Machine-learning estimates, not calculations

4H-SiC, pair made of S on the C site and interstitial Na by ML-estimated hybrid DFT (HSE06) (remark: shallow levels aren't counted) -> trap level Et − Ev (+2/+1) 2.06 eV
wurtzite GaN (P63mc), Mn on Ga's site next to Sb on Ga's site by estimated hybrid DFT (HSE06) (remark: shallow levels aren't counted) -> trap depth Ec − Et (+3/+2) 3.15 eV
ZnTe (F-43m), Co migration by the interstitial mechanism, zinc-blende, charge 0 by estimated DFT (r2SCAN) -> migration barrier 0.34 eV
hexagonal BN, pair made of Br on the N site and a B vacancy by ML-predicted hybrid DFT (HSE06) -> Eb for Br_N^{+2} + V_B^{-1} ⇌ (Br_N-V_B)^{+1} (positive = bound) 6.1 eV
hexagonal La2O3 (P-3m1), pair made of N on the O site and Si on the La site by ML-estimated hybrid DFT (HSE06) (remark: shallow levels aren't counted) -> trap level Et − Ev (0/-2) 4.75 eV
TiSi2 (Fddd), Ta migration by the vacancy mechanism, C54, on Si's site, paired with a vacancy of Si by ML-DFT (r2SCAN) -> migration barrier 1.66 eV
tetragonal GeO2, pair made of Mn on the Ge site and Na on the Ge site by ML-estimated hybrid DFT (HSE06) -> Eb for Mn_Ge^{+1} + Na_Ge^{-1} ⇌ (Mn_Ge-Na_Ge)^{0} (positive = bound) 1.43 eV
zinc-blende Si0.5Ge0.5, pair made of As on the Si site and interstitial Mn, ordered alloy phase by ML-estimated hybrid DFT (HSE06) -> Eb for As_Si^{+1} + Mn_i^{0} + e⁻ ⇌ (As_Si-Mn_i)^{0} (positive = bound) 0.34 eV
GaAs, pair made of interstitial Li and interstitial N by estimated hybrid DFT (HSE06) -> Eb for EF at midgap (positive = bound) 0.86 eV
HfO2 (Pca2_1), pair made of interstitial Be and interstitial H by ML-estimated hybrid DFT (HSE06) -> Eb for Be_i^{+2} + H_i^{-1} ⇌ (Be_i-H_i)^{+1} (positive = bound) 0.92 eV
sapphire (Al2O3), pair made of C on the O site and Fe on the Al site by surrogate hybrid DFT (HSE06) -> Eb for C_O^{-2} + Fe_Al^{-1} ⇌ (C_O-Fe_Al)^{-3} (positive = bound) -0.31 eV
ordered Hf0.5Zr0.5O2 (Pc), pair made of C on the O site and In on the Zr site, ordered alloy phase by surrogate hybrid DFT (HSE06) -> Eb for EF at midgap (positive = bound) 1.31 eV